Task: estimate the ML-DFT-r2SCAN result for Hf2NbHgBe4 [R-3m].
Answer: estimated VBM–CBM gap 0.00 eV

Task: estimate the ML-r²SCAN+rVV10 result for AcAgAs2 [I4/mmm].
Answer: estimated VBM–CBM gap 0.00 eV

Q: What does ML-r²SCAN+rVV10 give for Sb4P6Au3O23F8 [P-1]?
A: The estimated VBM–CBM gap is 0.58 eV.

Task: estimate the ML-r²SCAN+rVV10 result for Sc2Te2Se [P21212].
Answer: estimated VBM–CBM gap 0.47 eV

Task: estimate the ML-DFT-r2SCAN result for Sc10Sb3Te3 [P31].
Answer: estimated VBM–CBM gap 0.00 eV

Task: estimate the ML-r²SCAN+rVV10 result for Ba13Zn4CdCu2Rh4 [P4/mmm].
Answer: estimated VBM–CBM gap 0.00 eV

Task: estimate the ML-DFT-r2SCAN result for LiMgMn3Pt8B48 [Pm].
Answer: estimated VBM–CBM gap 0.00 eV

Q: What does ML-DFT-r2SCAN give for Sn2TeO5 [C2/m]?
A: The estimated VBM–CBM gap is 1.89 eV.

Task: estimate the ML-r²SCAN+rVV10 result for CdGa2SiN4 [Pmn21].
Answer: estimated VBM–CBM gap 2.27 eV

Q: What does ML-r²SCAN+rVV10 give for BaIn [R-3m]?
A: The estimated VBM–CBM gap is 0.00 eV.

Task: estimate the ML-r²SCAN+rVV10 result for La2Nd2EuN5 [R-3m] (remark: 4f levels left out).
Answer: estimated VBM–CBM gap 0.00 eV

Task: estimate the ML-DFT-r2SCAN result for Y2Ni7Zn3 [P2/m].
Answer: estimated VBM–CBM gap 0.00 eV

Task: estimate the ML-r²SCAN+rVV10 result for CsLiPaTe3 [P21/m].
Answer: estimated VBM–CBM gap 0.78 eV

Q: What does ML-DFT-r2SCAN give for Li5LaYGa2Ag2Rh5 [I4/m]?
A: The estimated VBM–CBM gap is 0.00 eV.

Q: What does ML-DFT-r2SCAN give for Lu5Y5Ni4Pt4Ag2Sn2In4Sb4 [I-4]?
A: The estimated VBM–CBM gap is 0.27 eV.

Task: estimate the ML-r²SCANh result for AgIn3Sb2Te2 [P-4m2].
Answer: estimated VBM–CBM gap 0.52 eV